the niobium disilicide/Ga<sub>2</sub>AsSb(110) interface was studied in ML-r²SCAN, where its specific interface energy γ<sub>i</sub> equals 1.4 J/m².

Within ML-r²SCAN, the ytterbium/cadmium sulfide (0001) interface is found to have a specific interface energy γ<sub>i</sub> of -4.7 J/m².

the TiIr<sub>3</sub>/aluminum nitride (10-10) interface was studied in ML-r²SCAN, where its specific interface energy γ<sub>i</sub> equals 2.4 J/m².

Within ML-r²SCAN, the HfGa<sub>3</sub>/beryllium telluride (001) interface is found to have a specific interface energy γ<sub>i</sub> of 0.8 J/m².

the triiron silicide/H-terminated diamond(111) interface was studied in ML-r²SCAN, where its specific interface energy γ<sub>i</sub> equals 1.8 J/m².

Nb3Pt on Si(001), with segregated Sn was studied in ML-r²SCAN, where its specific interface energy γ<sub>i</sub> equals 0.6 J/m².

the yttrium monosilicide/diamond(110) interface was studied in ML-r²SCAN, where its specific interface energy γ<sub>i</sub> equals 3.7 J/m².

Sc on AlN(000-1) was studied in ML-r²SCAN, where its specific interface energy γ<sub>i</sub> equals -0.8 J/m².

Within ML-r²SCAN, the palladium silicide/AlGaN<sub>2</sub>(0001) interface is found to have a specific interface energy γ<sub>i</sub> of 1.7 J/m².

the titanium digermanide/gallium arsenide (110) interface was studied in ML-r²SCAN, where its specific interface energy γ<sub>i</sub> equals 1.0 J/m².

Within ML-r²SCAN, YIr2 on GaN(0001) is found to have a specific interface energy γ<sub>i</sub> of 1.1 J/m².

the rhodium silicide/6H-SiC(0001) interface was studied in ML-r²SCAN, where its specific interface energy γ<sub>i</sub> equals 1.7 J/m².